# Machine-learning estimates for known or invented materials

compound, symmetry, method, reflectance dip wavelength [nm]
ScRh5Nb, P4/mmm, ML-DFT (r2SCAN), 538
trigonal CaLa2NbCr18N19, No. 164, ML-DFT (r2SCAN), 493
Sc8Ti15Sb3SeS7, R-3m, ML-DFT (r2SCAN), 467
trigonal Zr3SnB5, No. 164, ML-DFT (r2SCAN), 523
Al2HfCu3, Imm2, ML-DFT (r2SCAN), 501
orthorhombic Ca8Zr6GeN7, No. 71, ML-r²SCAN+rVV10, 475
tetragonal LaMn4In6, No. 121, ML-DFT (r2SCAN), 521
triclinic YMn3V7Si3, No. 2, ML-DFT (r2SCAN), 494